| Compound | Space group | Case | Functional | E_vac − EF [eV] |
|---|---|---|---|---|
| Y3Pd2Cu9 | Immm | (012) face | ML-r2SCAN | 3.7 |